Output of a DFT surrogate for known or invented materials.

Formula  Space group  Functional  Volume-normalized absorption cross section of a small nanosphere in water (400–700 nm) [μm²/μm³]
Bi5Pd  Cmmm  ML-r2SCAN+rVV10  11.1
LaNi2Ge2  C2/c  ML-r²SCAN  18.2
InNi9La2  Cmmm  ML-r²SCAN  16.9
Zn2PdLi  P4/mmm  ML-r²SCAN  34.6
Ag4GeSc3Te8  R-3m  ML-r2SCAN+rVV10  8.14
NiCo3Y2As4  P-4m2  ML-r²SCAN  17.0
HfCo2Ni4  I4/mmm  ML-r²SCAN  12.8
Sc2Mn2Ge  Immm  ML-r²SCAN  16.6
V3W3S2  R32  ML-r²SCAN  9.5
Mg4CuY5  I4/m  ML-r2SCAN+rVV10  21.9
Co2AsTe  P-6m2  ML-r²SCAN  20.5
Zn5RhMg6  P2/m  ML-r²SCAN  11.1
Zn2HfSi  Ama2  ML-r²SCAN  10.6
Tm2InSe4  Cmcm  ML-r2SCAN+rVV10  4.32
Nb2TaSb  P4/nmm  ML-r2SCAN+rVV10  12.1
MgSiSn2Pd3Au5  P4/mmm  ML-r²SCAN  19.2
Ga2Cd2ScMgSr4  C2  ML-r²SCAN  26.6
Mg8PtSb2  I4/mmm  ML-r²SCAN  12.9
Zn5Cu7Sr  Imm2  ML-r²SCAN  20.9
Ir8SnCd16Zn7  Cmmm  ML-r²SCAN  16.4
Ni2MgYGe2  P-3m1  ML-r²SCAN  20.9
MnCr3Ni2  Fd-3m  ML-r²SCAN  10.8
CuCaY2  Cmcm  ML-r²SCAN  31.1
Bi2ScSr  P4/nmm  ML-r2SCAN+rVV10  13.0